Estimated by a model fitted to DFT

compound	functional	remark	result
AlAs(100) deposited on CaMg2Sb2(0001)	ML-r²SCAN+rVV10	-	separation work 1.13 J/m^2
K(110) on Ga-terminated 211 MAX-structured Ti2GaC(0001)	ML-r²SCAN+rVV10	this method has passed no lab check, and failed one on pairs that react	ideal work of separation (W_sep) 0.89 J/m^2
Na(111) deposited on CeO2(111)	ML-r²SCAN+rVV10	this method failed a lab check: work of separation	separation work 1.17 J/m^2
SrGa4(103) deposited on BaMg2As2(10-11)	ML-r²SCAN+rVV10	this method failed a lab check: work of separation	separation work 1.03 J/m^2
Hf3Ge2(110) deposited on TmNiSb(110)	ML-r²SCAN+rVV10	this method failed a lab check: work of separation	separation work 2.86 J/m^2
NaAlF4(010) deposited on RbDyO2(10-14)	ML-r²SCAN+rVV10	-	separation work 0.73 J/m^2
Sc2Te3(001) deposited on AgBr(100)	ML-r²SCAN+rVV10	-	separation work 0.65 J/m^2
R-3m RbLuSe2(0001) on P-3m1 CaCd2Sb2(01-11)	ML-r²SCAN+rVV10	-	separation work 0.24 J/m^2
In(110) deposited on LuMg(100)	ML-r²SCAN+rVV10	-	separation work 2.35 J/m^2
Mo5Si3(110) deposited on TiSi2(010) [Cmcm]	ML-r²SCAN+rVV10	-	separation work 4.03 J/m^2
InBi(001) deposited on Cu2ZnSnSe4(100)	ML-r²SCAN+rVV10	this method failed a lab check: work of separation	separation work 0.78 J/m^2
I41md NbAs(001) on P63/mmc Hf2S(0001)	ML-r²SCAN+rVV10	-	separation work 4.39 J/m^2
SrF2(110) deposited on AlGaAs2(112) [zincblende (110)]	ML-r²SCAN+rVV10	-	separation work 0.91 J/m^2
Mg(0001) on PtCoO2(01−12) (delafossite structure)	ML-r²SCAN+rVV10	this method has passed no lab check, and failed one on pairs that react	ideal work of separation (W_sep) 2.65 J/m^2
Nb3Si2(110) deposited on MgBr2(0001)	ML-r²SCAN+rVV10	this method failed a lab check: work of separation	separation work 0.4 J/m^2
Mo2C(101) deposited on BeO(10-10)	ML-r²SCAN+rVV10	this method failed a lab check: work of separation	separation work 1.12 J/m^2